These calculated values have been blurred a little, so none is exact.

With the approximate PBE0 functional, the complex binding energy for Ca_{Zr}[0] + La_{Zr}[2+] → (Ca_{Zr}–La_{Zr})[2+] (positive if bound) for the Ca_{Zr}-La_{Zr} complex in m-zirconium(IV) oxide (remark: the host may rearrange around Ca_Zr–La_Zr(+2); the host may rearrange around Ca_Zr(0); the host may rearrange around La_Zr(+2)) works out to 0.75 eV.
For a system consisting of the S_{O}-F_{i} complex in monoclinic hafnium(IV) oxide (P2_1/c) (remark: S_O–F_i(+3) can rearrange into a lower defect; S_O–F_i can rearrange into a lower defect; the host may rearrange around S_O–F_i(+3); F_i can rearrange into a lower defect), the approximate HSE complex binding energy for S_{O}[4+] + F_{i}[-] → (S_{O}–F_{i})[3+] (positive if bound) is 2.1 eV.
System: the Cu_{Zn}-H_{i} complex in ZnO (zinc monoxide); functional: approximate HSE; complex binding energy for Fermi level at the valence band maximum (positive if bound): 0.58 eV.
Density functional theory with approximate HSE puts the complex binding energy for Pt_{Si}[+] + C_{i}[0] → (Pt_{Si}–C_{i})[+] (positive if bound) for the Pt_{Si}-C_{i} complex in Si (elemental silicon) (remark: Pt_Si–C_i can rearrange into a lower defect) at about 1.7 eV.
Checked the approximate HSE complex binding energy for Fermi level in the middle of the gap (positive if bound) for the Ge_{Ga}-v_{N} complex in GaN (gallium mononitride) and got -0.31 eV.
The complex binding energy for Al_{Ga}[0] + Ga_{i}[3+] → (Al_{Ga}–Ga_{i})[3+] (positive if bound) for the Al_{Ga}-Ga_{i} complex in GaN (gallium mononitride) (remark: Al_Ga–Ga_i(+3) has rearranged away from the named sites), according to approximate HSE, is 0.45 eV.
Note that the approximate HSE complex binding energy for Pt_{Si}[2+] + Sn_{Si}[0] → (Pt_{Si}–Sn_{Si})[2+] (positive if bound) for the Pt_{Si}-Sn_{Si} complex in Si (elemental silicon) is about 0.55 eV.
The approximate PBE0 complex binding energy for O_{N}[+] + v_{Si}[-] → (O_{N}–v_{Si})[0] (positive if bound) for the O_{N}-v_{Si} complex in Si2N2O (disilicon dinitride oxide) (Cmc2_1) (remark: O_N–v_Si can rearrange into a lower defect; v_Si can rearrange into a lower defect) is 3.6 eV.
Approximate HSE | the Zr_{Y}-H_{i} complex in C-type yttrium sesquioxide | complex binding energy for Fermi level in the middle of the gap (positive if bound) | -0.5 eV
The approximate HSE data give the complex binding energy for Fermi level at the conduction band minimum (positive if bound) for the Ag_{Cd}-v_{Te} complex in CdTe (cadmium(II) telluride) as 0.24 eV.
With exchange and correlation described by approximate HSE, the complex binding energy for Fermi level at the host's own trapped hole's level (positive if bound) for the Al_{Ga}-S_{O} complex in β-gallium sesquioxide (remark: Al_Ga–S_O(+6) can rearrange into a lower defect; Al_Ga–S_O(+6) may not be converged; the host may rearrange around Al_Ga–S_O(+6); S_O(+4) may not be converged; the host may rearrange around S_O(+4)) is about 0.4 eV.
